compound; space group; system; functional; remark; result
hexagonal MoC(10-10)/tetragonal HgCdTe2(001) [zincblende (100)] interface; -; -; ML-r²SCAN+rVV10 with HSE06 band edges; this method failed a lab check; E_c − E_F at the interface -0.1 eV
Cu3V2O8; P21/c; V and Cu on each other's sites, charge: 0; ML-r2SCAN meta-GGA; -; defect formation energy E_form of a closely spaced antisite pair 2.7 eV
MgSc2Hg2GeSe8(1-12); P-1, triclinic; -; ML-r²SCAN+rVV10; -; surface formation energy 0.5 J/m2
P63/mmc AgAlO2(10-10) on Fm-3m CaO(100); -; -; ML-r²SCAN+rVV10; this method failed a lab check; work of separation per unit area 0.6 J/m2
MoPt4Rh; C2/m; -; ML-r2SCAN meta-GGA; -; Drude plasma frequency 4.9 eV
Zr3Ti3Zn4O16; C2/c, monoclinic; -; ML-HSE06 hybrid DFT; -; estimated bandgap energy 4.5 eV
Gd2ZrTe5; I4/m; -; ML-HSE06 hybrid DFT; -; estimated bandgap energy 0.5 eV
1L HfSe2/VTe2 interface; -; -; ML-r²SCAN+rVV10 with HSE06 band edges; this method failed a lab check; E_c − E_F at the interface 0.3 eV
In2Mo2O5; Pbca, orthorhombic; -; ML-r2SCAN meta-GGA; -; estimated bandgap energy 0.0 eV
monoclinic HfZrO4(001) [ferroelectric hafnia (100)]/hexagonal CaAgP(10-10) heterojunction; -; -; ML-r²SCAN+rVV10 with HSE06 band edges; -; barrier height for holes going from HfZrO4 to CaAgP -4.6 eV
HfTiMoNi; P4mm, tetragonal; -; ML-r²SCAN, quasi-harmonic to first order; -; r2SCAN-calculated average linear thermal expansivity at room temperature 8 ppm/K
Ta2WO8; P1, triclinic; -; ML-r2SCAN meta-GGA; -; high-frequency dielectric constant 4.8
Ir; Fm-3m, cubic; Bi at infinite dilution; ML-r2SCAN meta-GGA; -; enthalpy of dissolution of the solute from its elemental form 3.0 eV
Ni7Ga2O10(001); P-1, triclinic; -; ML-r²SCAN+U+rVV10; -; valence band maximum below the vacuum level 5.4 eV
Sc2BiSe; R-3m; -; ML-r²SCAN+rVV10; -; incompressibility 76 GPa
In0.1875Al0.8125As/In0.5625Al0.4375P on GaSb(001); -; -; ML-HSE06 + SOC; this method failed a lab check; barrier height for electrons going from In0.1875Al0.8125As to In0.5625Al0.4375P -0.1 eV
cubic CoGa(110) on an orthorhombic Bi2Al4O9(100) substrate; -; -; ML-r²SCAN+rVV10; this method failed a lab check; work of separation per unit area 0.5 J/m2
Tb2Tc3Ga; P63/mmc, hexagonal; -; ML-r2SCAN meta-GGA; -; incompressibility 152 GPa
Ba4Sr2Ga3P3N12(112); P-1, triclinic; -; ML-r2SCAN meta-GGA; -; valence band maximum below the vacuum level 2.7 eV
Au(111) on top of YTaO4(010) (M′-fergusonite type); -; -; ML-r²SCAN+rVV10 with HSE06 band edges; -; E_c − E_F at the interface 1.9 eV
crystalline Lu3Ir/a-Al2O3; -; -; ML-r2SCAN meta-GGA; a learned potential made the glass; work of separation W_sep without relaxation 4.0 J/m2
Cs2TlCrF6; Fm-3m, cubic; -; ML-r²SCAN+U; -; CBM effective mass 5 m₀
Sn2Pd3Se8; Pbam; interstitial Se, in the growth that favours it most; ML-r²SCAN with HSE06 band edges; further charges may be stable; E_form (E_F at midgap) 1.0 eV
rhombohedral Ba3Nb2O8(01-12) on a rhombohedral CaPdF6(01-12) substrate; -; -; ML-r²SCAN+rVV10; this method failed a lab check; work of separation per unit area 0.9 J/m2